Approximate values from a learned model for possibly hypothetical materials (not calculations)

Q: What does ML-r2SCAN+rVV10 with HSE06 band edges give for Pnma P2O5(100) on F-43m CdS(110)?
A: The valence offset (film less substrate) is -4.71 eV.

Task: estimate the ML-r2SCAN+rVV10 with HSE06 band edges result for a Cu2CdSiTe4(110) (I-42m)/ScAlN2(010) (Pmc21) [wurtzite (10-10)] stack.
Answer: valence offset (film less substrate) 1.18 eV

Task: estimate the ML-r2SCAN+rVV10 with HSE06 band edges result for a GaP(110) (F-43m)/ZrO2(100) (Pca21) stack.
Answer: valence offset (film less substrate) 3.24 eV

Q: What does ML-r2SCAN+rVV10 with HSE06 band edges give for a Ba3P4(110) (Fdd2)/ZnTe(110) (F-43m) stack?
A: The valence offset (film less substrate) is 0.44 eV.

Task: estimate the ML-r2SCAN+rVV10 with HSE06 band edges result for an Al2O3(0001) (R-3c)/PrSF(001) (P4/nmm) stack (remark: 4f levels left out).
Answer: valence offset (film less substrate) -0.82 eV

Task: estimate the ML-r2SCAN+rVV10 with HSE06 band edges result for a GaAs(110) (F-43m)/BaSnO3(100) (Pm-3m) stack.
Answer: valence offset (film less substrate) 2.37 eV

Q: What does ML-r2SCAN+rVV10 with HSE06 band edges give for a Ge2As2Te5(0001) (P-3m1)/SnO2(100) (P42/mnm) stack, lattice match 2?
A: The valence offset (film less substrate) is 3.38 eV.

Q: What does ML-r2SCAN+rVV10 with HSE06 band edges give for a MgV2O6(001) (C2/m)/Mg3NF3(100) (Pm-3m) stack?
A: The valence offset (film less substrate) is -1.37 eV.

Task: estimate the ML-r2SCAN+rVV10 with HSE06 band edges result for a CaS(100) (Fm-3m)/GeS(100) (Pnma) stack.
Answer: valence offset (film less substrate) -0.83 eV

Task: estimate the ML-r2SCAN+rVV10 with HSE06 band edges result for Fd-3m Gd2Ti2O7(110) on F-43m InAs(110) (remark: 4f levels left out).
Answer: valence offset (film less substrate) -2.93 eV

Task: estimate the ML-r2SCAN+rVV10 with HSE06 band edges result for P4/nmm LaCuOSe(100) on I-42d CuPN2(110).
Answer: valence offset (film less substrate) 0.57 eV

Q: What does ML-r2SCAN+rVV10 with HSE06 band edges give for Fm-3m NaF(100) on R-3m RbHoSe2(0001) (remark: 4f levels left out)?
A: The valence offset (film less substrate) is -6.13 eV.